Task: estimate the ML-HSE result for Ni<sub>2</sub>Te<sub>2</sub>PdF<sub>20</sub> [#2].
Answer: estimated band gap 3.3 eV